Q: What does ML-r2SCAN+rVV10 give for amorphous 64.8SiO2–13.6Na2O–21.6WO3 (mol%) (remark: a learned potential made the glass)?
A: The Young's modulus is 45.6 GPa.

Task: estimate the ML-r²SCAN result for the neutral Cr vacancy in CuCrO3F2 (P2_1/m, no. 11) (Cr-rich regime).
Answer: defect formation energy 10.88 eV